These calculated values have been blurred a little, so none is exact.

The entry for Pnnm NiSb2 (101) grown on Fm-3m RbF (100) (remark: this method failed a lab check: work of separation) records the approximate r2SCAN+rVV10 work of separation as about 0.2 J/m².
Applied to Rh(001) on MgWO4(010) (wolframite structure) (remark: this method failed a lab check: a work of adhesion's change between two substrates), approximate r2SCAN+rVV10 gives the work of separation as 1.47 J/m².
Estimated work of separation for P-4m2 Si3Ge(112) [diamond structure (110)] on F-43m VFeSb(110) (approximate r2SCAN+rVV10): 3.2 J/m².
For Fm-3m HfO2 (111) grown on Fm-3m ZrO2 (111), we find the approximate r2SCAN+rVV10 work of separation to be 2.62 J/m².
Within the approximate r2SCAN+rVV10 approximation, the work of separation for P4132 Ta3Al2C(100) on Fm-3m TiC(100) takes the value 3.9 J/m².
